Estimates, from a fitted model

Columns: ML-estimated elastic stiffness constant C11 [GPa]; ML-estimated formation enthalpy [eV/atom]
Co₂Re [P6₃/mmc, no. 194]: 436, -0.01
CuTeGe: 100, -0.09
CeNi₁₂Ru₄: 273, -0.10
ZnGa₆Te₃S₁₃: 57, -0.66
Sm₃Al₅O₁₂: 314, -3.65
Cu₃.₉₈K₀.₀₂O₃: 166, -0.71
Mo₃Bi₅.₈Te₁.₂: 88, -0.02
Y₆Hf₃AlPS₁₉: 111, -1.91
Zn₂Eu₃As₃O₁₄: 172, -2.36
ErGa₅Rh: 182, -0.59
Ga₀.₉₇Au₀.₀₃: 90, -0.06
SrLiF₃: 132, -3.83
Cu₀.₁₇Ag₀.₈₃: 134, 0.03
Cs₂MoF₆: 32.8, -2.94
LaMn₄Sb₁₂: 116, -0.28
ErFeSn: 139, -0.45
Mn2.43Fe0.47Sr0.12Al1.98Si2.8Ge0.2O12: 302, -2.90
CrAgNi: 184, 0.11
Al₀.₇₇₆Ga₀.₀₂₄Co₆.₃₂W₀.₈₈: 279, -0.10
Ba₁.₃₉Sr₁.₆₁V₂O₈: 113, -3.08
Nb0.85Ta0.15N0.94: 642, -1.20
Dy₂ZrSO₄: 245, -3.61
CeZr3 [Pm-3m]: 91, -0.06
Mg(BiO₂)₂: 88, -1.73